Surrogate-model predictions for known or invented materials (not simulated directly).

Calculations on amorphous Si38V30Mg20Ti12 oxide with ML-r2SCAN (remark: a learned potential made the glass) yield a predicted gap with tail states of 2.8 eV.

Calculations on rhombohedral C2 Pt4 Ti3 in R3̄m with ML-r2SCAN yield a plasma frequency of 3.8 eV.

Calculations on glassy 70.1TiO₂-16.2Al₂O₃-7.8Nb₂O₅-5.8La₂O₃ (mol%) with ML-r2SCAN (remark: a learned potential made the glass) yield a static dielectric constant of 23.

Calculations on trigonal Li7 Nb5 O30 Ti7 in P3 with ML-r²SCAN+rVV10 yield a hole mass of 5 m_e.

With ML-r2SCAN, we obtain for BaPt2B in P6222 a resistivity at 300 K of 36 μΩ cm.

With ML-r2SCAN, we obtain for rhombohedral B2 Co5 Ge4 La3 in R3̄m a resistivity at 300 K of 54 μΩ cm.

Calculations on monoclinic Cl12 Hg2 K2 Pt1 Ti1 in P2₁ with ML-r²SCAN+rVV10 yield a mean electron effective mass of 9 electron masses.

With ML-r2SCAN, we obtain for the Ir_W + W_Ir antisite pair in hexagonal Ir3 W1 in P6₃/mmc (charge: 0) an energy to exchange two nearby atoms of 1.6 eV.

Calculations on amorphous SiO2/HfO2 with an oxide layer of Sn, at 10.9×10¹⁴ cations/cm² with ML-r2SCAN (remark: a learned potential made the glass; this method failed a lab check; the HfO2 is largely crystalline) yield a threshold shift of -0.02 V.

With ML-r²SCAN+U and HSE06, we obtain for orthorhombic Hf2 Ni1 O6 in Pbcn a static dielectric constant of 21.

Calculations on the (601) surface of Ca2La6O11 in C2/m with ML-r2SCAN yield a surface energy of 0.8 J/m².

Calculations on amorphous Na44Hf36Y20 oxynitride with 9% N with ML-r²SCAN+rVV10 (remark: a learned potential made the glass) yield a density of 6.0 g/cm³.

Calculations on Zr on the Sn site (Zr_Sn) in monoclinic Se2 Sn1 in P2₁/c with ML-r²SCAN+rVV10 with HSE06 band edges (remark: further charges may be stable) yield a transition level above valence band (+1/0) of 0.1 eV.

Calculations on S on O's site in CaO2 in C2/c with ML-r²SCAN with HSE06 band edges (remark: further charges may be stable) yield a transition level above valence band (+1/0) of 1.2 eV.

Calculations on monoclinic Ba1 O5 Sr4(3 1 2̄) in C2/m (from the bulk band edges) with ML-HSE06 yield an ionization potential of 4.4 eV.

With ML-r²SCAN+rVV10 with HSE06 band edges, we obtain for interstitial H in GaAlSb2 in I-42d (in the growth that favours it most) (remark: further charges may be stable) a formation energy with Fermi level in mid gap of 1.7 eV.

With ML-r²SCAN+rVV10, we obtain for monoclinic Be4 Mg3 Te7(1 1 1̄) in C2 an ionization potential of 5.8 eV.

Calculations on orthorhombic N4 Th1 Zr2(0 0 1) in Pnma with ML-r2SCAN yield an ionization potential of 4.6 eV.

Calculations on Sn on the In site (Sn_In) in monoclinic In1 Na3 Se6 Tm2 in C2/m with ML-DD-RSH-CAM (remark: further charges may be stable; 4f levels left out) yield a transition level above valence band (+1/0) of 1.5 eV.

Calculations on Zn on the Mg site (Zn_Mg) in rhombohedral B2 Ba2 Mg1 O6 in R3̄m (defect formation energy minimized over growth conditions) with ML-r²SCAN with HSE06 band edges (remark: further charges may be stable) yield a formation energy with Fermi level in mid gap of 0.3 eV.

With an ML model of the study of adsorption in HSE06+D4 (starting from r²SCAN's structures), we obtain for tetragonal Cu1 Ge2 In1 N4(1 2 1) in I4̄ an adsorption energy of H by HSE06+D4 of -1.6 eV.

Calculations on Cmmm Nb5B6(010) on P-3m1 GeTe2(0001) with ML-r²SCAN+rVV10 (remark: this method failed a lab check) yield a work of separation of 3.0 J/m².

Calculations on monoclinic Mn1 O6 Sn2 in C2/c with ML-r2SCAN yield a mean electron effective mass of 2.2 electron masses.

With ML-HSE06 + SOC, we obtain for the Si₀.₉₀₆₂₅Ge₀.₀₉₃₇₅–Al₀.₆₈₇₅Ga₀.₃₁₂₅As heterointerface, (001) orientation, at the in-plane lattice constant of GaAs (remark: this method failed a lab check) an electron barrier from the first layer into the second of 0.7 eV.

With ML-HSE06, we obtain for tetragonal Li2 Rb1 S4 Sb1 in I4̄2m an electronic permittivity of 3.9.

Calculations on tetragonal Al1 Cu4 Si3 Sr2 in P4̄m2 with ML-r2SCAN yield a shear modulus of 52 GPa.

Calculations on glassy Ga₂₀Si₁₃S₆₁Te₆ with ML-r²SCAN+D3 (remark: a learned potential made the glass) yield a formation energy of -0.5 eV/atom.

Calculations on glassy Ge₂₉S₄₉Te₂₂ with ML-HSE06 (remark: a learned potential made the glass) yield a predicted gap without tail states of 2.2 eV.

Calculations on trigonal Cs4 Se4 Sn1 in P3̄c1 with ML-r²SCAN+rVV10 yield a hole mass of 5 m_e.

Calculations on glassy 86.6HfO₂-10.3ZrO₂-3.1La₂O₃ (mol%) with ML-r²SCAN+rVV10 (remark: a learned potential made the glass) yield a density of 8.9 g/cm³.

Calculations on the (0001) surface of NiAlIO6 in P-31c with ML-r²SCAN+U yield a surface energy of 1.0 J/m².

With ML-r²SCAN+rVV10 with HSE06 band edges, we obtain for N on the Te site (N_Te) in orthorhombic Ge1 Hf1 Te4 in Cmc2₁ (defect formation energy minimized over growth conditions) (remark: further charges may be stable) a formation energy with Fermi level in mid gap of 1.6 eV.